Sr2ZrTiBi6S15 in P21/c, interstitial Sr by ML-DD-RSH-CAM (remark: further charges may be stable) -> (0/+) defect level above the top of the valence band 1.71 eV